Output of a DFT surrogate for materials that may not exist (not calculations)

Task: estimate the ML-r2SCAN result for tetragonal Zr4Pt2O (I4/mmm, #139).
Answer: plasma energy ħω_p 3.06 eV

Task: estimate the ML-r2SCAN result for hexagonal ZrIn2 (P6_3/mmc, #194).
Answer: plasma energy ħω_p 2.30 eV